Machine-learning estimates, not calculations

Interstitial Fe diffusion in Sc2O3 (Ia-3) (bixbyite, charge +3) was studied in ML-r2SCAN, where its kinetic barrier to long-range diffusion equals 1.51 eV.
Within ML-estimated HSE06, Mn on Al's site next to Mn on Al's site in wurtzite AlN (P63mc) is found to have a binding energy in the neutral charge state of 0.52 eV.
The Ag_Hf-Lu_Hf pair in monoclinic HfO2 (P21/c) was studied in ML-estimated HSE06, where its binding energy of the pair in charge state -2 equals 0.14 eV.
Within ML-predicted r2SCAN, the +1 state of vacancy-assisted Cl on O sites (with V_O) in rutile TiO2 is found to have an activation energy for migration of 2.63 eV.
Within estimated HSE06, C at an interstitial site paired with N occupying one O site at nearest-neighbour distance in wurtzite BeO (remark: shallow levels aren't counted) is found to have a transition level above valence band (0/-1) of 5.67 eV.
Within estimated HSE06, the O_C substitutional defect adjacent to the K interstitial in 3C-SiC (remark: shallow levels aren't counted) is found to have a (+3/+2) level measured from the valence band maximum of 0.98 eV.
Within ML-predicted HSE06, interstitial Be next to interstitial Mg in rock-salt MgO (remark: shallow levels aren't counted) is found to have a position of the +2/+1 level above the VBM of 5.84 eV.
Zn at a Ga site next to Zn in place of one Ga atom in zinc-blende GaP was studied in surrogate HSE06, where its pair binding energy for a Fermi level at mid-gap equals -0.35 eV.
Substitutional In on the Si site and the Hf-on-Si substitution side by side in Si-I was studied in ML-predicted HSE06, where its complex binding energy, Hf_Si(0) + In_Si(-1) → Hf_Si–In_Si(-1) equals -0.01 eV.
Within ML-predicted r2SCAN, C migration by the interstitial mechanism in ZnTe (F-43m) (zinc-blende, charge 0) is found to have a hopping barrier for long-range diffusion of 0.63 eV.
W on Zr's site next to interstitial Ni in m-ZrO2 was studied in ML-estimated HSE06, where its equilibrium binding energy at the host's own trapped hole's level equals -1.24 eV.
As occupying one N site paired with substitutional Nb on the Ga site at nearest-neighbour distance in wurtzite GaN was studied in estimated HSE06, where its complex binding energy, As_N(0) + Nb_Ga(+2) → As_N–Nb_Ga(+2) equals 0.25 eV.
Within ML-predicted HSE06, N_int^+1 in Al2O3 (θ-phase) is found to have a long-range migration barrier of 1.98 eV.
A complex of a Ti_Ge substitution and the Ge vacancy in rutile GeO2 (P42/mnm) was studied in ML-HSE06, where its complex binding energy for total charge -1 equals 0.48 eV.
O(i)^-2 in GaSb (F-43m) (zinc-blende) was studied in estimated r2SCAN, where its hopping barrier for long-range diffusion equals 1.63 eV.
A complex of an extra C atom between lattice sites and Lu at a site normally held by Si at nearest-neighbour separation in β-Si3N4 was studied in estimated HSE06 (remark: shallow levels aren't counted), where its transition level above valence band (-2/-3) equals 4.54 eV.
Within estimated HSE06, a nearest-neighbor pair of an extra, interstitial Cu atom and a Cr interstitial in cubic diamond (C) is found to have an association energy for Cr_i(0) + Cu_i(-1) → Cr_i–Cu_i(-1) of 2.73 eV.
Within ML-HSE06, interstitial H next to substitutional Au on the Ge site in diamond-cubic Ge (Fd-3m) (remark: shallow levels aren't counted) is found to have a 0/-1 thermodynamic level (from VBM) of 0.36 eV.
The B_Si-Cr_i complex in alpha-quartz SiO2 (P3221) was studied in ML-predicted HSE06, where its energy gain upon B_Si(-1) + Cr_i(+2) → B_Si–Cr_i(+1) equals 3.77 eV.
The 1NN complex of one Sn atom in place of a host In atom with substitutional Mg on the Ga site in InGaZnO4 (P2/m) (an ordered alloy) was studied in ML-predicted HSE06, where its binding energy (positive if they attract) (Fermi level at the valence band's top) equals -0.01 eV.
Within ML-estimated HSE06, the F_S-Si_S complex in 2H-MoS2 is found to have a fixed-charge binding energy (q = +1) of 0.25 eV.
Substitutional Pd on the Ge site and one Na atom in place of a host Si atom on neighbouring sites in zinc-blende SiGe (an ordered alloy) was studied in ML-predicted HSE06, where its stabilization energy of the pair in Na_Si(-1) + Pd_Ge(-1) → Na_Si–Pd_Ge(-2) equals 1.19 eV.
The Zn_Hf substitutional defect next to Zn on the Hf sublattice in HfSiO4 (I41/amd) was studied in estimated HSE06, where its reaction energy gain for Zn_Hf(-2) + Zn_Hf(-1) → Zn_Hf–Zn_Hf(-3) equals -0.1 eV.
Within ML-HSE06, B occupying one Hf site next to N occupying one O site in HfZrO4 (Pc) (an ordered alloy) (remark: shallow levels aren't counted) is found to have a -2/-4 ionization level above the VBM of 5.51 eV.